# ML estimates for possibly hypothetical materials

- CsKO in R-3m, No. 166: ML-DD-r²SCANH with spin-orbit coupling DD-r2SCANH minimum direct gap minus fundamental gap 0.091 eV
- RbPF6 in R-3: ML-DD-r²SCANH DD-r2SCANH minimum direct gap minus fundamental gap 0.012 eV
- Ag4Bi2O5 in Pnna, No. 52: ML-DD-r²SCANH DD-r2SCANH minimum direct gap minus fundamental gap 0.035 eV
- KGaH3 in P3_121, No. 152: ML-DD-r²SCANH with spin-orbit coupling DD-r2SCANH minimum direct gap minus fundamental gap 0.212 eV
- Na4ZrTiO6 in C2/c: ML-DD-r²SCANH with spin-orbit coupling DD-r2SCANH minimum direct gap minus fundamental gap 0.031 eV
- cupric phosphate (Cu3(PO4)2) in R3, No. 146: ML-DD-r²SCANH DD-r2SCANH minimum direct gap minus fundamental gap 0.039 eV
- Ca5O4Te in Cmmm, No. 65: ML-DD-r²SCANH with spin-orbit coupling DD-r2SCANH minimum direct gap minus fundamental gap 0.029 eV
- Sr4MgSe4S in C2/m, No. 12: ML-DD-r²SCANH with spin-orbit coupling DD-r2SCANH minimum direct gap minus fundamental gap 0.301 eV
- CsNbS3 in Pm-3m: ML-DD-r²SCANH with spin-orbit coupling DD-r2SCANH minimum direct gap minus fundamental gap 0.024 eV
- HfZr2Ti4Ir2O18 in P-1, No. 2: ML-DD-r²SCANH with spin-orbit coupling DD-r2SCANH minimum direct gap minus fundamental gap 0.040 eV
- Cu6Si4B2Te7S3 in Fdd2, No. 43: ML-DD-r²SCANH with spin-orbit coupling DD-r2SCANH minimum direct gap minus fundamental gap 0.028 eV
- TlSrBiTeO6 in F-43m, No. 216: ML-DD-r²SCANH with spin-orbit coupling DD-r2SCANH minimum direct gap minus fundamental gap 0.714 eV
- BaSrGe4O10 in P-31m, No. 162: ML-DD-r²SCANH with spin-orbit coupling DD-r2SCANH minimum direct gap minus fundamental gap 0.071 eV
- As4SeO2 in Pnma: ML-DD-r²SCANH with spin-orbit coupling DD-r2SCANH minimum direct gap minus fundamental gap 0.097 eV
- Au3O4F in Cmcm: ML-DD-r²SCANH DD-r2SCANH minimum direct gap minus fundamental gap 0.169 eV
- Cs6ZnGe8Au in Pmmn, No. 59: ML-DD-r²SCANH with spin-orbit coupling DD-r2SCANH minimum direct gap minus fundamental gap 0.054 eV
- YSbBr3 in P-3, No. 147: ML-DD-r²SCANH with spin-orbit coupling DD-r2SCANH minimum direct gap minus fundamental gap 0.031 eV
- Cd8Te3Se3S2 in P1, No. 1: ML-DD-r²SCANH with spin-orbit coupling DD-r2SCANH minimum direct gap minus fundamental gap 0.000 eV
- Hf12La13O24N13 in P-6, No. 174: ML-DD-r²SCANH DD-r2SCANH minimum direct gap minus fundamental gap 0.035 eV
- LuP2S6 in Fdd2, No. 43: ML-DD-r²SCANH DD-r2SCANH minimum direct gap minus fundamental gap 0.034 eV
- Cd5Te4S in I-4: ML-DD-r²SCANH with spin-orbit coupling DD-r2SCANH minimum direct gap minus fundamental gap 0.000 eV
- Ca4ZnCdTe3Se3 in Cc, No. 9: ML-DD-r²SCANH with spin-orbit coupling DD-r2SCANH minimum direct gap minus fundamental gap 0.000 eV
- NaAcSnO4 in C2: ML-DD-r²SCANH with spin-orbit coupling DD-r2SCANH minimum direct gap minus fundamental gap 0.092 eV
- Sr3TbH9 in Cm, No. 8: ML-DD-r²SCANH with spin-orbit coupling (remark: 4f levels left out) DD-r2SCANH minimum direct gap minus fundamental gap 0.350 eV